Estimates, from a fitted model

For each compound: ML-estimated fundamental gap [electron-volts]; ML-estimated shear modulus [GPa]; ML-estimated thermal conductivity [W/(cm K)]
CdSe0.9S0.1 | 1.74 16.1 0.0392
Ba3BiV3O12 | 2.70 27.8 0.0138
AgGeSb | 0.55 21.5 0.0489
F-43m InP0.76Sb0.24 | 0.89 30.1 0.101
K2NiSn3S8 | 1.73 13.5 0.0102
KYbNd2Mn2S9 | 1.15 25.3 0.0120
C16H8F2Ag2O2 | 1.96 6.7 0.0214
Cd0.75Ca0.25AgSF | 2.33 24.0 0.0072
BaAg2GeSe3O | 1.75 16.9 0.00494
AlAs0.98N0.02 | 2.09 42.8 0.338
MgB2S4 | 3.74 32.0 0.0468
RbCa2P2 | 1.65 18.0 0.0217
Ba0.94Sr0.06CuSeF | 2.98 27.4 0.0130
ScH3 (scandium trihydride) | 2.38 59 0.123
Cu0.288Ag0.032Bi2Se3 | 0.67 16.4 0.0064
Cd0.85Mn0.15Ba2O4 | 1.55 31.5 0.0144
Cu3NbS3.58Se0.42 | 2.48 26.2 0.0292
Ge0.04Pb0.96Se0.97S0.03 | 0.25 25.9 0.0132
P63/mcm Sr5P3H | 1.49 27.5 0.0158
I2Mo2O9 | 2.53 23.1 0.0178
P4/mnc Cs0.3I4SeTl5.7 | 1.97 7.1 0.00291
Te0.3S0.7O2 | 3.67 12.2 0.0194
Cs2Se (caesium selenide) | 3.26 5.8 0.0078
P0.04TePb0.96 | 0.34 23.1 0.0178